According to ML-HSE06+SOC, the In₀.₂₅Al₀.₇₅As₀.₂₅P₀.₇₅/ZnₓCd₁₋ₓS (x = 0.5625) heterojunction, (001) orientation, at the in-plane lattice constant of ZnS₀.₉₃₇₅Se₀.₀₆₂₅ (remark: this method failed a lab check) has a band offset CBM(Zn₀.₅₆₂₅Cd₀.₄₃₇₅S) − CBM(In₀.₂₅Al₀.₇₅As₀.₂₅P₀.₇₅) of -0.06 eV.

According to ML-r2SCAN with HSE06's shift, a-Ta₀.₆₉Hf₀.₂₁K₀.₁O₂.₁₉₅ (remark: a learned potential made the glass; this method failed a lab check) has a predicted band gap energy by the Tauc method of 4.75 eV.